A (010) slab of Pd4Mg4RhN9 (space group Cm) was studied in an ML model of the study of adsorption in HSE06+D4 (starting from r²SCAN's structures), where its E_ads of OH (HSE06+D4) equals -0.47 eV.
A (0001) slab of CsAg (space group R-3m) was studied in ML-r²SCAN, where its r2SCAN-calculated adsorption energy E_ads for OH equals -1.01 eV.
Within an ML model of the study of adsorption in HSE06+D4 (starting from r²SCAN's structures), a (10-11) slab of Mo3Ga2C2 (space group P-6m2) is found to have a HSE06-D4 E_ad of O of -0.98 eV.
Within ML-RPBE, a (100) slab of UGe3 (space group Pm-3m) is found to have a DFT (RPBE) adsorption energy for Cl* of -1.34 eV.
A (100) slab of Ca2IrCuAl (space group Imm2) was studied in ML-BEEF-vdW, on RPBE's structures, where its BEEF-vdW-computed energy of adsorption for CO equals -1.76 eV.
The (100) surface of Ni4Pt9 (space group C2/m) was studied in ML-RPBE, where its DFT (RPBE) adsorption energy for O* equals 1.50 eV.
Within an ML model of the study of adsorption in HSE06+D4 (starting from r²SCAN's structures), a (11-2) slab of K2GeTeS2 (space group C2/m) is found to have a HSE06-D4 E_ad of H of 0.64 eV.
A (11-21) slab of Ni3Ga5Ge (space group P3m1) was studied in ML-RPBE, where its DFT (RPBE) adsorption energy for H* equals 0.01 eV.